Compound, Symmetry, Case, Theory, Remark, Result
Ba2Zn2P3, P4bm, -, ML-r2SCAN+rVV10, -, bulk modulus K 56 GPa
BaLa2O4, Fd-3m, V on La's site, ML-r2SCAN with HSE06 band edges, further charges may be stable, transition level ε(0/−) measured from the VBM 4.12 eV
"interface of In0.3125Ga0.6875As0.25P0.75 with In0.0625Al0.4375Ga0.5As0.3125P0.6875, coherently strained to (001)-oriented Al0.3125Ga0.6875As", -, -, ML-HSE06 + SOC, this method failed a lab check, conduction band offset E_c(In0.0625Al0.4375Ga0.5As0.3125P0.6875) − E_c(In0.3125Ga0.6875As0.25P0.75) -0.03 eV
Ag(001) in contact with Bi2O3(−101), -, -, ML-r2SCAN+rVV10 with HSE06 band edges, -, n-type SBH 1.43 eV
Br6PbRb4, #167, palladium interstitial (Pd_i), "an ML model of the study of a defect (r2SCAN+rVV10, against HSE06's band edges)", further charges may be stable, ΔH_f of the defect at E_F = E_VBM + E_g/2 in its most favorable growth limit 1.71 eV
amorphous Y90Ta10 oxide, -, -, ML-r2SCAN+rVV10, a learned potential made the glass, formation energy per atom (E_form) -3.75 eV atom⁻¹
amorphous S50Ta32Y18 oxynitride with 40% N, -, -, an ML model of a learned potential, -, mass per unit volume 5.30 g/cc
Lu2Ti2O7(110)/CuAlSe2(110) interface, -, -, ML-r2SCAN+rVV10, this method failed a lab check, separation work 0.82 J/m^2
Tb3Au2Zn2, I4/mmm, "neutral Zn vacancy, Zn-rich", ML-r2SCAN meta-GGA, -, E_f 1.05 eV
TaNb4V, P-3m1, (0001) surface, ML-r2SCAN meta-GGA, -, work function φ 3.73 eV
As2TeS2, C2/c, (110) surface, ML-r2SCAN meta-GGA, -, ionization energy 5.46 eV
largely disordered AuTi on amorphous Al2O3 with 7 O/nm² between them, -, -, ML-r2SCAN meta-GGA, a learned potential made the glass; this method failed a lab check, gate electrode EWF 4.51 eV
Rh31W(111) slab, #221, -, ML-RPBE, -, E_ad of O using RPBE 0.11 eV
As3GaTh4(100) slab, #83, -, ML-r2SCAN+rVV10, -, work function φ 3.44 eV
1L-BiOCl contacted by NbS2, -, -, ML-r2SCAN+rVV10, -, unrelaxed work of adhesion 0.22 J/m^2
Ag3SbSe2Be2, C2, interstitial H, ML-HSE06 hybrid DFT, further charges may be stable, transition level ε(0/−) measured from the VBM 0.66 eV
Sn(100)/BaAg5(10-10) interface, -, -, ML-r2SCAN+rVV10, this method failed a lab check, separation work 1.41 J/m^2
MgS3Zn2, #44, "tantalum atom occupying a magnesium lattice site (Ta_Mg), in the growth that favours it most", ML-r2SCAN with HSE06 band edges, further charges may be stable, formation energy with the Fermi level at midgap 1.72 eV
AlK3Li2S8Si2, #1, temperature: 300, ML-r2SCAN meta-GGA, -, r2SCAN-BTE orientationally averaged lattice thermal conductivity at 300 K in the isotopically pure limit 0.65 W/m-K
SSeSr, #62, -, ML-r2SCAN meta-GGA, -, ε_∞ 6.32
CrMgS2, #15, hydrogen interstitial (H_i), "an ML model of the study of a defect (r2SCAN+rVV10, against HSE06's band edges)", further charges may be stable, ΔH_f of the defect at E_F = E_VBM + E_g/2 in its most favorable growth limit 1.87 eV
W2B on c-BN(001), -, -, ML-r2SCAN meta-GGA, -, interface energy 4.54 J/m^2
Ca2LaO6Ta, #160, at 300 K, ML-r2SCAN meta-GGA, -, monoisotopic lattice thermal conductivity 2.31 W/m-K
CoH4K2, #12, -, ML-r2SCAN+U, -, hole effective mass 14.5 mₑ
Mo6O12Sn, #148, temperature: 300, ML-r2SCAN meta-GGA, -, r2SCAN-BTE orientationally averaged lattice thermal conductivity at 300 K in the isotopically pure limit 7.2 W/m-K
amorphous silicon lanthanum magnesium titanium oxynitride (Si0.39La0.37Mg0.2Ti0.04O1.115N0.333), -, -, ML-r2SCAN meta-GGA, a learned potential made the glass, predicted bandgap with tail states 2.93 eV
KTaWSi4N8, Pmm2, N on Ta's site, ML-DD-RSH-CAM, further charges may be stable, transition level ε(+/0) measured from the VBM 0.71 eV
Ba5CuLa5Ni4O20, #1, -, "ML-r2SCAN, quasi-harmonic to first order", -, mean linear thermal expansion coefficient at 300 K from r2SCAN 12.3 ppm/°C
Ag(110)/ZnSnSb2(101) interface, -, -, ML-r2SCAN+rVV10, this method failed a lab check, separation work 1.31 J/m^2
amorphous Si65Ta35 oxynitride with 46% N, -, -, ML-r2SCAN+rVV10, a learned potential made the glass, formation energy per atom (E_form) -2.03 eV atom⁻¹
monolayer PtTe2 on Hf(0001), -, -, ML-r2SCAN+rVV10, -, unrelaxed work of adhesion 2.05 J/m^2
"interface of Ba0.5Pb0.5Hf0.75Ti0.25O3 with BaSnO3, coherently strained to (001)-oriented PrScO3", -, -, an ML model of a dielectric-dependent hybrid + SOC, this method failed a lab check, conduction band offset E_c(BaSnO3) − E_c(Ba0.5Pb0.5Hf0.75Ti0.25O3) -1.34 eV